According to ML-DFT-r2SCAN, LaAl18In2Co10Ru2 (C2/m) has a bulk elastic modulus of 127 GPa.
According to ML-DFT-r2SCAN, YMgNiAg (F-43m) has a bulk elastic modulus of 80 GPa.
At the ML-DFT-r2SCAN level, Mg13Ga3Sn4Hg (R3m) shows a bulk elastic modulus of 46.8 GPa.
At the ML-DFT-r2SCAN level, MnPd7As2Te2 (I4/mmm) shows a free-carrier plasma frequency of 4.54 eV.
According to ML-DFT-HSE06, Ba3MgPa2O9 (P-3m1) has an electronic contribution to the dielectric constant of 3.88.
At the ML-DD-RSH-CAM level, Hg_{Se} in ordered Mg0.5Hg0.5Se (P3m1) (remark: further charges may be stable) shows an acceptor ionization energy (0/−) of 1.89 eV.
At the ML-DFT-r2SCAN level, Ni4In3Al6Si (P6_3/mmc) shows a bulk elastic modulus of 112 GPa.
At the ML-DD-RSH-CAM level, O vacancy in BaIn2O4 (P21/m) (remark: further charges may be stable) shows a (+/0) level relative to the valence band maximum of 3.90 eV.
At the ML-DFT-r2SCAN level, the Zn–Bi antisite pair in Zn21Cu3Bi8O48 (R-3) (charge: 0) shows an E_f (close antisite pair) of 1.12 eV.
At the ML-DFT-r2SCAN level, the BaRu2Si2(001) surface (I4/mmm) shows a vacuum work function of 1.40 eV.
At the ML model of a dielectric-dependent hybrid + spin-orbit coupling level, a Sr0.5Ba0.5TiO3/Sr0.5Ba0.5ZrO3 heterostructure on BaSnO3(001) (remark: this method failed a lab check) shows a VBM of the first layer relative to the second layer of 0.85 eV.
At the ML-r²SCAN+rVV10 with HSE06 band edges level, monolayer MoSe2 on Ag(111) (remark: this method failed a lab check) shows a φ_Bn of 0.46 eV.